Properties predicted by machine learning for materials that may not exist (not calculations).

Formula; Symmetry; System; Functional; Remark; Result
Pa-3 SrN2O6 (100)/P4/nmm BaHI (001) stack; -; -; ML-r2SCAN+rVV10; this method failed a lab check; work of separation per unit area 0.2 J/m²
film of Al3Nb on a-Al2O3; -; -; ML-DFT-r2SCAN; "a learned potential made the glass; this method failed a lab check"; EWF 3.7 eV
film of Ca (001) on Ca-terminated orthorhombic perovskite-type CaSnO3 (010); -; -; ML-r2SCAN+rVV10 with HSE06 band edges; -; Schottky barrier to the conduction band -0.2 eV
FeMnYO4; P4122; -; ML-DFT-HSE06; -; optical dielectric constant 4.4
Tm3AlO6; Cmc21; interstitial Tm; ML-DD-RSH-CAM; "further charges may be stable; 4f levels left out"; acceptor level (0/1−) above E_v 7.0 eV
Al5Ti2Ge; P-4m2; -; ML-DFT-r2SCAN; -; α_V/3 at 300 K 11 ×10⁻⁶ K⁻¹
MoBeBa2O6; I4/m; (100) slab, from the bulk band edges; ML-DFT-r2SCAN; -; E_vac − E_VBM 6.1 eV
Se38As34Sb15Ge13 glass; -; -; ML-r2SCAN+D3; a learned potential made the glass; predicted band gap excluding tail states 1.4 eV
La5Al3In2O15; Fmm2; (110) surface, from the bulk band edges; ML-DFT-HSE06; -; E_vac − E_VBM 6.3 eV
Na2CaSnS4; Immm; -; ML-r2SCAN+rVV10; -; ε(0) 12
Rh solute in Cu at 900 K; -; -; ML-DFT-r2SCAN; -; grain-boundary segregation free energy ΔG_seg -0.1 eV
Si; Cmcm; Al_{Si} defect; ML-DFT-HSE06; further charges may be stable; acceptor level (0/1−) above E_v 0.0 eV
AgCo13Ga22Nb; P63/mmc; (10-10) slab; ML-DFT-r2SCAN; -; WF 4.4 eV
Cd3La12SnTe16; I-43m; -; ML-HSEsol; -; predicted band-gap energy 0.2 eV
ReLi5N4; Pmmn; Va_{Re} migration, ion charge: 2, path: the easiest; ML-HSE06 on a learned potential's paths; -; migration energy barrier 2.3 eV
V2N; P-31m; -; ML-DFT-r2SCAN; -; predicted band-gap energy 0.0 eV
Fe6Cu4Ag4Sn3; P-4m2; -; ML-DFT-r2SCAN; -; predicted band-gap energy 0.0 eV
CsAg2CdAlS4; P2/c; S vacancy, in the growth that favours it most; ML-r2SCAN with HSE06 band edges; further charges may be stable; formation energy ΔE_f with the Fermi level at the center of the bandgap 1.9 eV
MoSc3K4O8; P-1; -; ML-r2SCAN+U; -; effective mass of a hole (m*_h) 10 mₑ
Ti8SiSnN6; I4mm; (112) surface; ML-DFT-r2SCAN; -; WF 3.5 eV
CsTaHgSeI2Cl3; Cc; -; ML-r2SCAN+rVV10; -; predicted band-gap energy 0.9 eV
Co5V4; I4/mmm; -; ML-DFT-r2SCAN; -; room-temperature resistivity 73 μΩ cm
Fe10Hf6Ge7; P-42m; -; ML-DFT-r2SCAN; -; predicted band-gap energy 0.0 eV
Cd0.75Mg0.25Se/GaSb heterojunction (substrate: In0.75Al0.25As(001)); -; -; ML-HSE06 with spin–orbit coupling; this method failed a lab check; valence band offset (Cd0.75Mg0.25Se relative to GaSb) -1.7 eV
Mo6BaTe6; P-6; (11-21) slab; ML-DFT-r2SCAN; -; specific surface energy 0.3 J/m²
RuPtF6; P2/m; -; ML-DFT-r2SCAN; -; effective mass of a hole (m*_h) 4 mₑ
BaGeN2; I-42d; (100) slab; ML-DFT-r2SCAN; -; specific surface energy 1.2 J/m²
amorphous Nb40La20Zr21Ti19 oxide; -; -; ML-r2SCAN with HSE06's shift; "a learned potential made the glass; this method failed a lab check"; predicted Tauc optical gap 4.3 eV
Rb2TaNiS4; Fddd; -; ML-r2SCAN+rVV10; -; electron band mass 13 mₑ
Ge2TaF9; P213; -; ML-r2SCAN+rVV10; -; heat of formation -2.9 eV atom⁻¹
Cr(110) on MoN-ended MoN(11−20) (δ-MoN structure); -; -; ML-r2SCAN+rVV10; this method failed a lab check; interface separation energy 4.1 J/m²
Y2Ba3O6; I4/mmm; Br_{i} defect; an ML model of the study of a defect (r2SCAN, against HSE06's band edges); further charges may be stable; defect formation energy E_f (E_F at midgap, most favorable chemical potentials) 2.1 eV